To the reader: each result here is what a machine-learned model estimates the named functional would give, not a calculation or measurement. Some random noise has been added.

Estimated HSE06 predicts the pair binding energy (neutral defects, energy released on pairing) for O on S's site next to Y on Mo's site in 2H-MoS2 (P63/mmc) to be 0.5 eV.
Question: For a pair made of a Cd-for-Ga substitution and an interstitial Mo atom (Cd_{Ga}–Mo_{i}) in CuAu-type In0.5Ga0.5As (ordered alloy phase), what is the binding energy Eb (energy released on pairing) for neutral defects in estimated HSE06? Answer: about 1.5 eV.
Density functional theory with estimated HSE06 puts the pair binding energy (neutral pair from neutral constituents, positive if bound) for a pair made of the F interstitial and the S interstitial in antiferrodistortive STO at 0.90 eV.
For the binding energy (positive if they attract) (between neutral defects) for substitutional hafnium on the boron site paired with substitutional tin on the boron site in c-boron nitride, the estimated HSE06 value is 0.0 eV.
The estimated HSE06 data give the pairing energy (energy cost of separating the pair) for neutral defects for a vacancy of Ga next to interstitial Cr in zinc-blende GaSb (F-43m) as about 3.1 eV.
Next is a defect pair of a sulfur substitutional on antimony and a silicon substitutional on antimony in gallium antimonide-I, where estimated HSE06 puts the complex binding energy (positive if bound) for neutral pair from neutral constituents at about 0.4 eV.
The estimated HSE06 data give the binding energy (positive if they attract) (between neutral defects) for a hydrogen–magnesium defect pair (H$_{i}$–Mg$_{Si}$) in sinoite (disilicon dinitride oxide) as 5.0 eV.
If estimated HSE06 is used for a Na–Cl defect pair (NaGa–ClAs) in cubic GaAs, the resulting binding energy of the complex (energy released on pairing) for neutral pair from neutral constituents is 2.96 eV.
For a pair made of Ni at an interstitial site and Cu at an interstitial site (Ni_i–Cu_i) in 2H-tungsten diselenide, the Eb (positive = bound) for neutral defects at the estimated HSE06 level of theory is 0.4 eV.
Question: For a complex of aluminum on the Mo sublattice and the oxygen adatom at nearest-neighbour separation in ML molybdenum diselenide (remark: all defects neutral), what is the defect-defect binding energy in estimated HSE06? Answer: 1.4 eV.
Estimated binding energy (positive if they attract) (between neutral defects) for substitutional Al on the Hf site paired with substitutional S on the O site in HfZrO4 (hafnium zirconate) (#7, ordered alloy structure) (estimated HSE06): 1.75 eV.
Turning to the Pt–vacancy complex (PtSi–VSi) in alpha-quartz silicon(IV) oxide, the estimated HSE06 complex binding energy (neutral pair from neutral constituents, > 0 is attractive) amounts to 4.3 eV.
In this work, the binding energy (positive if they attract) (between neutral defects) for the Bi–Li complex (Bi$_{O}$–Li$_{i}$) in fluorite ceria at the estimated HSE06 level is 2.3 eV.
Note that the estimated HSE06 complex binding energy (neutral pair from neutral constituents, positive means attraction) for the Zr–B complex (Zr_In–B_i) in CuAu-I ordered In0.5Ga0.5As (an ordered alloy) is about 0.77 eV.
